These calculated values have been blurred a little, so none is exact

rhombohedral LiTaO3, interstitial Pt diffusion, q=0 / approximate HSE06 / migration energy barrier along the [2 1 1] direction 0.52 eV
zincblende BAs, interstitial Zr diffusion, q=0 / approximate HSE06 / barrier to long-range migration in three dimensions 2.69 eV
SiC [P63mc], Hf migration by the interstitial mechanism, 4H, charge 0 / approximate r2SCAN (remark: The lowest form's or the saddle's largest moves, in the smaller cell and then in HSE06, add up to over 0.8 Å, so HSE06's value is less sure) / migration energy barrier Em parallel to the (0 0 1) plane 1.94 eV
β-Ga2O3, interstitial Li diffusion, q=+1 / approximate r2SCAN / migration energy barrier along the [0 1 0] direction 0.59 eV
aluminum arsenide AlAs, vacancy-assisted diffusion of substitutional La on Al sites, q=-3 / approximate r2SCAN / barrier to long-range migration in three dimensions 2.8 eV
In2O3 [Ia-3], Br migration by the interstitial mechanism, bixbyite, charge -1 / approximate r2SCAN (remark: In r2SCAN a form with the displaced host atom further from the guest, or the host further rearranged, lies up to 0.3 eV below the lowest compact form) / barrier to long-range migration in three dimensions 1.54 eV
rhombohedral YOF, interstitial P diffusion, q=+5 / approximate r2SCAN (remark: r2SCAN's barrier changed by -0.77 eV from the smaller supercell to the larger, so it may not be converged in the cell's size; In r2SCAN another form that isn't compact lies up to 0.1 eV below the one that the barrier counts from; In r2SCAN the search met a form with two or more host atoms on other elements' sites, 4.0 eV under the path's top; The r2SCAN search in 96 sites also met a path whose top is at only about 1.8 eV; The lowest form's or the saddle's largest moves, in the smaller cell and then in HSE06, add up to over 0.8 Å, so HSE06's value is less sure) / migration energy barrier Em parallel to the (0 0 1) plane 2.45 eV